Machine-learning estimates, not calculations

TiC(100) on a ZrSi(111) substrate was studied in ML-r²SCAN+rVV10, where its ideal work of separation equals 2.04 J/m^2.

CdF2(110) on a MgS(100) substrate was studied in ML-r²SCAN+rVV10, where its ideal work of separation equals 1.31 J/m^2.

Within ML-r²SCAN+rVV10, Ca(001)/TiO2-terminated SrTiO3(001) (remark: this method failed a lab check: a work of adhesion's change between two substrates) is found to have an ideal work of separation of 2.65 J/m^2.

C2/m TiO(201) on P-4m2 InGaSb2(100) [zincblende (110)] was studied in ML-r²SCAN+rVV10 (remark: this method failed a lab check: work of separation), where its ideal work of separation equals 1.58 J/m^2.

Within ML-r²SCAN+rVV10, P63/mmc WS2(0001) on I4/mmm KAgO(101) is found to have an ideal work of separation of 0.24 J/m^2.

Within ML-r²SCAN+rVV10, Cr5B3(101) on a LaCuO3(01-12) substrate is found to have an ideal work of separation of 5.7 J/m^2.

Within ML-r²SCAN+rVV10, W5Si3(110) on a LaRu2(111) substrate is found to have an ideal work of separation of 3.21 J/m^2.

Within ML-r²SCAN+rVV10, hexagonal NbN(10-10) on a HfSi2(010) substrate is found to have an ideal work of separation of 3.08 J/m^2.

BaH2(001) on an AcOBr(001) substrate was studied in ML-r²SCAN+rVV10, where its ideal work of separation equals 0.24 J/m^2.

Within ML-r²SCAN+rVV10, ZrB2(11-20) on a Ba2HfS4(001) substrate (remark: this method failed a lab check: work of separation) is found to have an ideal work of separation of 1.26 J/m^2.

Fm-3m Pb(111) on R-3m TlBiS2(0001) was studied in ML-r²SCAN+rVV10 (remark: this method failed a lab check: work of separation), where its ideal work of separation equals 0.36 J/m^2.

Pmmn RuB2(110) on P4/nmm NdSF(001) was studied in ML-r²SCAN+rVV10 (remark: this method failed a lab check: work of separation), where its ideal work of separation equals 1.35 J/m^2.